# Surrogate-model predictions for possibly hypothetical materials (not first-principles results)

- Yb3Ge5/gallium nitride (000-1) Schottky contact: ML-r²SCAN interface energy 1.50 J/m²